- Sr0.5Ca0.5TiO3/CaTiO3 grown on LaScO3(001): an ML model of a dielectric-dependent hybrid+SOC (remark: this method failed a lab check) CBM of CaTiO3 relative to Sr0.5Ca0.5TiO3 0.02 eV
- Ba0.5Sr0.5HfO3/AgTa0.5Nb0.5O3 grown on Sr0.5Pb0.5Zr0.25Ge0.75O3(001): an ML model of a dielectric-dependent hybrid+SOC (remark: this method failed a lab check) CBM of AgTa0.5Nb0.5O3 relative to Ba0.5Sr0.5HfO3 -2.27 eV
- AgTaO3/SrSnO3 grown on LaScO3(001): an ML model of a dielectric-dependent hybrid+SOC (remark: this method failed a lab check) CBM of SrSnO3 relative to AgTaO3 -0.04 eV
- LaScO3/BaHf0.25Ge0.75O3 on Sr0.5Pb0.5Hf0.25Sn0.75O3(001): an ML model of a dielectric-dependent hybrid+SOC (remark: this method failed a lab check) CBM of BaHf0.25Ge0.75O3 relative to LaScO3 -2.93 eV
- SrHf0.25Sn0.75O3/YLuO3 grown on SrZrO3(001): an ML model of a dielectric-dependent hybrid+SOC (remark: this method failed a lab check) CBM of YLuO3 relative to SrHf0.25Sn0.75O3 2.24 eV
- AgTaO3/Ba0.5Pb0.5TiO3 grown on PbSnO3(001): an ML model of a dielectric-dependent hybrid+SOC (remark: this method failed a lab check) CBM of Ba0.5Pb0.5TiO3 relative to AgTaO3 -0.45 eV
- Sr0.5Ca0.5SnO3/PbSn0.5Ti0.5O3 grown on CaTiO3(001): an ML model of a dielectric-dependent hybrid+SOC (remark: this method failed a lab check) CBM of PbSn0.5Ti0.5O3 relative to Sr0.5Ca0.5SnO3 -0.40 eV
- β-Al0.75In0.5Ga0.75O3/β-(In0.125Ga0.875)2O3 grown on β-Ga2O3(010): an ML model of a dielectric-dependent hybrid+SOC (remark: this method failed a lab check) CBM of β-In0.25Ga1.75O3 relative to β-Al0.75In0.5Ga0.75O3 -0.19 eV
- β-(Al0.75Ga0.25)2O3/β-Al0.25In0.25Ga1.5O3 grown on β-Al0.5In0.25Ga1.25O3(010): an ML model of a dielectric-dependent hybrid+SOC (remark: this method failed a lab check) CBM of β-Al0.25In0.25Ga1.5O3 relative to β-Al1.5Ga0.5O3 -1.44 eV
- BaSnO3/NaTaO3 grown on LaScO3(001): an ML model of a dielectric-dependent hybrid+SOC (remark: this method failed a lab check) CBM of NaTaO3 relative to BaSnO3 0.88 eV
- AgNb0.5Sb0.5O3/KTaO3 grown on PbSnO3(001): an ML model of a dielectric-dependent hybrid+SOC (remark: this method failed a lab check) CBM of KTaO3 relative to AgNb0.5Sb0.5O3 0.11 eV
- LaAl0.75Sc0.25O3/CaSnO3 grown on SrTiO3(001): an ML model of a dielectric-dependent hybrid+SOC (remark: this method failed a lab check) CBM of CaSnO3 relative to LaAl0.75Sc0.25O3 -1.68 eV